Calculated results with some random noise added

formula & symmetry & system & method & remark & result \\
\hline
zinc-blende ZnS & - & complex of a V_S vacancy and a V_Zn vacancy & approximate HSE06 & the host may rearrange around v_S–v_Zn(+2) & +2/0 ionization level above the VBM 0.5 eV \\
HfZrO4 & Pc & Ta substituting for Hf next to an Y_Zr substitution, an ordered alloy & approximate HSE06 & some electrons of Ta_Hf–Y_Zr(-4) may be the host's own; some electrons of Ta_Hf–Y_Zr(-5) may be the host's own; Ta_Hf–Y_Zr(-5) may not be converged & -4/-5 level relative to the VBM 5.09 eV \\
α-quartz SiO2 & - & F substituting for O & approximate HSE06 & - & ε(+1/-1) − E_V 5.15 eV \\
C-type Sc2O3 & - & first-neighbour pair formed by interstitial H and H at an interstitial site & approximate HSE06 & - & +2/0 charge-state transition energy above the VBM 3.45 eV \\
m-HfO2 & - & N on O's site next to a vacancy of O & approximate HSE06 & - & transition level above valence band (0/-1) 4.61 eV \\
fluorite CaF2 & - & La replacing a Ca atom next to a F vacancy & approximate HSE06 & - & ε(0/-1) − E_V 8.76 eV \\
HfSiO4 & I41/amd & P substituting for Si immediately neighbouring the F-on-O substitution & approximate HSE06 & - & +2/0 ionization level above the VBM 3.97 eV \\
zinc-blende BAs & - & vacancy on the As sublattice and a vacancy left by a missing B atom on neighbouring sites & approximate HSE06 & v_As–v_B(-1) can rearrange into a lower defect; v_As–v_B can rearrange into a lower defect & ε(0/-1) referenced to the valence band edge 0.47 eV \\
rutile SnO2 & - & N on O's site next to N on O's site & approximate HSE06 & - & 0/-1 level, VBM-referenced 2.39 eV \\
rhombohedral LaAlO3 & - & Mg-on-Al substitution next to a vacant O site & approximate HSE06 & - & transition level for 0/-1 relative to the VBM 4.08 eV \\
InGaZnO4 & P2/m & N on O's site next to a vacancy of O, an ordered alloy & approximate HSE06 & - & energy of the +2/+1 transition above the valence band top 1.04 eV \\
monoclinic ZrO2 & P21/c & substitutional C on the O site and Ti substituting for Zr side by side & approximate HSE06 & some electrons of C_O–Ti_Zr(-3) may be the host's own & energy of the -2/-3 transition above the valence band top 4.77 eV \\
2H-WS2 & - & Cl_S-Re_W pair & approximate HSE06 & - & (+1/0) level measured from the valence band maximum 0.65 eV \\
silicon & - & 1NN complex of the N_Si substitutional defect with the C-on-Si substitution & approximate HSE06 & - & transition level above valence band (0/-1) 0.83 eV \\
SiGe, ordered as zinc blende (the real alloy is random) & - & vacancy on the Ge site & approximate HSE06 & v_Ge(+1) can rearrange into a lower defect; v_Ge(0) can rearrange into a lower defect; at or just beyond a band edge in HSE06 & ε(+1/0) − E_V -0.38 eV \\
2H-WSe2 & - & P at a site normally held by Se and substitutional P on the Se site on neighbouring sites & approximate HSE06 & P_Se–P_Se(0) has its parts in two layers; P_Se–P_Se(-1) has its parts in two layers & 0/-1 thermodynamic level (from VBM) 0.04 eV \\
hexagonal La2O3 & P-3m1 & F in place of one O atom paired with substitutional N on the O sublattice & approximate HSE06 & F_O–N_O(+1) is lower with its parts further apart & thermodynamic charge transition level (+1/0) from the valence band 1.88 eV \\
diamond (C) & - & vacant C site & approximate HSE06 & - & location of ε(+2/+1) above the valence band edge 0.55 eV \\
β-Ga2O3 & C2/m & Cl-on-O substitution next to one Li atom in place of a host Ga atom & approximate HSE06 & - & E(+1/0) − E_VBM 0.94 eV \\
Si2N2O & Cmc21 & empty N lattice site as a nearest neighbour of C substituting for N & approximate HSE06 & C_N–v_N(+1) can rearrange into a lower defect; C_N–v_N(0) can rearrange into a lower defect; C_N–v_N can rearrange into a lower defect & position of the +1/0 level above the VBM 1.61 eV \\
wurtzite GaN & - & B-on-Ga substitution with one N atom in an interstitial position as its nearest neighbour & approximate HSE06 & - & transition level for 0/-1 relative to the VBM 2.68 eV \\
bulk 2H-MoS2 & - & 1NN complex of O on the S sublattice with Ti at a site normally held by Mo & approximate HSE06 & - & position of the -1/-2 level above the VBM 1.22 eV \\
α-Al2O3 & - & C_O substitution & approximate HSE06 & - & transition level above valence band (0/-1) 3.87 eV \\
β-Si3N4 & P63/m & C occupying one Si site adjacent to a single O atom replacing N & approximate HSE06 & some electrons of C_Si–O_N(-3) may be the host's own & transition level above valence band (-2/-3) 4.91 eV \\
wurtzite AlN & - & Be on Al's site next to Si on Al's site & approximate HSE06 & at or just beyond a band edge in HSE06 & energy of the 0/-2 transition above the valence band top 6.74 eV \\
wurtzite BeO & P63mc & fluorine at an oxygen site beside boron substituting for beryllium & approximate HSE06 & B_Be–F_O(-3) can rearrange into a lower defect; B_Be–F_O can rearrange into a lower defect & location of ε(-2/-3) above the valence band edge 8.06 eV \\
4H-SiC & P63mc & nearest-neighbour configuration of substitutional Ga on the Si site and P substituting for C & approximate HSE06 & at or just beyond a band edge in HSE06 & +1/0 level, VBM-referenced 0.04 eV \\
cubic Y2O3 & Ia-3 & Zr_Y substitution paired with Zr in place of one Y atom & approximate HSE06 & - & position of the 0/-1 level above the VBM 5.78 eV \\
MgO & Fm-3m & complex of a Sc_Mg substitution and Ti replacing a Mg atom & approximate HSE06 & - & energy of the +1/0 transition above the valence band top 5.85 eV \\
CuAu-I ordered InGaAs2 & P-4m2 & complex of Si at an In site and a missing Ga atom, an ordered alloy & approximate HSE06 & Si_In–v_Ga(0) may not be converged; Si_In–v_Ga can rearrange into a lower defect & position of the 0/-1 level above the VBM 0.3 eV \\
bixbyite In2O3 & - & titanium atom occupying an indium site paired with an indium vacancy & approximate HSE06 & the host may rearrange around Ti_In–v_In(+1) & E(+1/-2) − E_VBM 1.73 eV \\